A fitted model's guesses for known or invented materials (not simulated directly).

rhombohedral Rb₂CeFe₂O₆ (R-3m); ML-r2SCAN+U shifted to the HSE06 gap; direct absorption at 589 nm 0.0 per μm